Surrogate-model predictions

formula, space group, system, method, remark, result
zinc-blende GaP, -, complex of a Zr_Ga substitution and a V_P vacancy, estimated HSE06, -, "complex binding energy, Zr_Ga(0) + v_P(-2) → Zr_Ga–v_P(-2) 2.17 eV"
α-quartz SiO2, -, complex of an Ag atom occupying a Si site and Te substituting for O, ML-predicted HSE06, shallow levels aren't counted, (+2/+1) level measured from the valence band maximum 1.61 eV
wurtzite AlN, P63mc, Mn_Al-N_Al pair, ML-predicted HSE06, -, Fermi-level-dependent binding energy at the valence band's top -1.03 eV
4H-SiC, -, complex of substitutional Sc on the Si sublattice and an O atom at an interstitial site, ML-HSE06, -, defect-pair binding energy for Sc_Si(-1) + O_i(0) → Sc_Si–O_i(-1) 0.73 eV
2H-MoS2, P63/mmc, Hf on Mo's site next to P on Mo's site, estimated HSE06, shallow levels aren't counted, energy of the -1/-2 transition above the valence band top 0.71 eV
cubic Y2O3, Ia-3, nearest-neighbor pair of Zn at an Y site and substitutional N on the O sublattice, ML-HSE06, -, binding energy in the neutral charge state 1.87 eV
wurtzite GaN, P63mc, Mo_Ga-Be_i pair, surrogate HSE06, -, binding energy for Mo_Ga(0) + Be_i(+2) → Mo_Ga–Be_i(+2) 0.52 eV
rock-salt MgO, -, single F interstitial and H at an interstitial site side by side, surrogate HSE06, shallow levels aren't counted, (0/-2) level measured from the valence band maximum 5.57 eV